Estimated by a model fitted to DFT

Calculations on orthorhombic RuB2(001) grown on orthorhombic SrCaGe(001) with estimated r2SCAN+rVV10 (remark: this method failed a lab check: work of separation) yield a work of separation per unit area of 2.25 J/m2.
Calculations on rhombohedral ZnPtF6(12-32) grown on hexagonal CdSe(10-10) with estimated r2SCAN+rVV10 yield a work of separation per unit area of 0.79 J/m2.
With estimated r2SCAN+rVV10, we obtain for trigonal Ta2C(10-10) grown on hexagonal Ti(10-10) a work of separation per unit area of 6.65 J/m2.
With estimated r2SCAN+rVV10, we obtain for Pm-3m LaMg(110) on F-43m GaP(110) (remark: this method failed a lab check: work of separation) a work of separation per unit area of 2.31 J/m2.
Calculations on cubic Ir3Ge7(100) grown on cubic ZnS(100) with estimated r2SCAN+rVV10 (remark: this method failed a lab check: work of separation) yield a work of separation per unit area of 1.07 J/m2.
With estimated r2SCAN+rVV10, we obtain for orthorhombic GeF2(011) grown on cubic NaF(100) a work of separation per unit area of 0.39 J/m2.
Calculations on trigonal Li2CeP2(0001) grown on rhombohedral ZnTiO3(10-14) with estimated r2SCAN+rVV10 yield a work of separation per unit area of 0.76 J/m2.
With estimated r2SCAN+rVV10, we obtain for Pnma Ru4Si3(001) on Pm-3m Ba3SnO(100) a work of separation per unit area of 2.24 J/m2.